ML-r2SCAN predicts that ordered Zn0.5Mg0.5 in Cm, #8 has a Re εr at 633 nm wavelength of -31.2.
ML-r2SCAN predicts that BaPdCuO3 in P-6m2, #187 has a Re εr at 633 nm wavelength of 4.3.